Estimates for ideal, clean interfaces

Compound, Theory, Remark, Ideal work of separation [J m⁻²]
Cr5B3(112) (I4/mcm) covered by CuSe2(001) (Pnnm), ML-estimated r2SCAN+rVV10, -, 3.64
Sr3P4(100) (Fdd2) covered by ThOTe(001) (P4/nmm), ML-estimated r2SCAN+rVV10, -, 0.53
MgB2(10-11) (P6/mmm) covered by RuAl(110) (Pm-3m), ML-estimated r2SCAN+rVV10, -, 3.74
CsS(011) (Immm) covered by Ru(10-10) (P6_3/mmc), ML-estimated r2SCAN+rVV10, this method failed a lab check: work of separation, 1.56
R32 Ni3Se2(10-11) on Fdd2 Y3Ge5(001), ML-estimated r2SCAN+rVV10, -, 1.48
HfSi(210) (Pnma) covered by MoC(11-20) (P-6m2), ML-estimated r2SCAN+rVV10, -, 3.69
PtGe2(110) (Pnnm) covered by Co2FeGa(100) (Fm-3m), ML-estimated r2SCAN+rVV10, -, 3.11
Ni3Si(100) (Pm-3m) covered by V3Si(110) (Pm-3n), ML-estimated r2SCAN+rVV10, -, 5.14